Estimated by a model fitted to DFT

{"formula": "baddeleyite-type hafnium oxide", "case": "defect pair of sodium substituting for hafnium and calcium substituting for hafnium (NaHf–CaHf)", "xc": "surrogate HSE06", "remark": "shallow levels aren't counted", "transition level (3-/5-) above Ev [eV]": 2.47}
{"formula": "zinc-blende gallium arsenide", "sg": "F-43m", "case": "defect pair of interstitial vanadium and carbon substituting for arsenic", "xc": "surrogate HSE06", "remark": "shallow levels aren't counted", "donor level (+/0) above Ev [eV]": 0.76}
{"formula": "4H-silicon carbide", "case": "defect pair of germanium substituting for silicon and silver substituting for carbon (GeSi–AgC)", "xc": "surrogate HSE06", "remark": "shallow levels aren't counted", "donor level (+/0) above Ev [eV]": 0.94}
{"formula": "low quartz (silica)", "case": "defect pair of interstitial potassium and a missing oxygen atom (K_i–v_O)", "xc": "ML-estimated HSE06", "remark": "shallow levels aren't counted", "acceptor level (0/-) above Ev [eV]": 6.39}
{"formula": "rutile GeO2", "sg": "P42/mnm", "case": "Cu on Ge's site next to N on O's site", "xc": "surrogate HSE06", "remark": "shallow levels aren't counted", "transition level (4+/2+) above Ev [eV]": 0.49}
{"formula": "β-gallium oxide", "sg": "C2/m", "case": "defect pair of indium substituting for gallium and barium substituting for gallium (InGa–BaGa)", "xc": "ML-HSE06", "remark": "shallow levels aren't counted", "acceptor level (0/-) above Ev [eV]": 1.28}
{"formula": "rhombohedral perovskite lanthanum aluminate", "case": "defect pair of strontium substituting for lanthanum and silver substituting for lanthanum (SrLa–AgLa)", "xc": "surrogate HSE06", "remark": "shallow levels aren't counted", "triple acceptor level (2-/3-) above Ev [eV]": 1.3}
{"formula": "HfZrO4", "sg": "Pc", "case": "Sc on Hf's site next to interstitial O, an ordered alloy", "xc": "ML-HSE06", "remark": "shallow levels aren't counted", "double donor level (2+/+) above Ev [eV]": 0.62}
{"formula": "cubic yttrium oxide", "sg": "Ia-3", "case": "defect pair of interstitial sodium and an oxygen-on-yttrium antisite (Na_i–O_Y)", "xc": "ML-HSE06", "remark": "shallow levels aren't counted", "donor level (+/0) above Ev [eV]": 2.52}
{"formula": "wurtzite aluminum nitride", "sg": "P63mc", "case": "defect pair of interstitial potassium and manganese substituting for aluminum (K_i–Mn_Al)", "xc": "ML-predicted HSE06", "remark": "shallow levels aren't counted", "donor level (+/0) above Ev [eV]": 1.77}
{"formula": "c-silicon", "case": "defect pair of a silicon interstitial and interstitial chromium (Si_i–Cr_i)", "xc": "ML-estimated HSE06", "remark": "shallow levels aren't counted", "donor level (+/0) above Ev [eV]": 0.42}
{"formula": "corundum (alumina)", "case": "defect pair of interstitial nitrogen and interstitial copper (N_i–Cu_i)", "xc": "surrogate HSE06", "remark": "shallow levels aren't counted", "donor level (+/0) above Ev [eV]": 3.6}
{"formula": "wurtzite gallium nitride", "sg": "P63mc", "case": "defect pair of tin substituting for gallium and fluorine substituting for nitrogen (SnGa–FN)", "xc": "ML-predicted HSE06", "remark": "shallow levels aren't counted", "transition level (3+/+) above Ev [eV]": 1.44}